Predictions of a model fitted to DFT for materials that may not exist (not simulated directly):

Compound & Theory & Valence offset (film less substrate) [eV] \\
\hline
cubic SiC$_{2}$N$_{4}$ (100)/cubic Rb$_{2}$Se (111) heterointerface & ML-r2SCAN+rVV10 with HSE06 band edges & -2.4 \\
tetragonal MgF$_{2}$ (110)/tetragonal BaTiO$_{3}$ (110) heterointerface & ML-r2SCAN+rVV10 with HSE06 band edges & -3.1 \\
Fm-3m Li3Sb(110) on Cmce KO(110) & ML-r2SCAN+rVV10 with HSE06 band edges & 2.6 \\
Pmn21 Cu2ZnSiS4(110) on F-43m BAs(110) & ML-r2SCAN+rVV10 with HSE06 band edges & -0.7 \\